Estimated by a model fitted to DFT

At the surrogate HSE06 level, a complex of a Br atom occupying a Te site and an O atom at an interstitial site in zinc-blende CdTe shows a binding energy (positive if they attract) (between neutral defects) of 0.3 eV.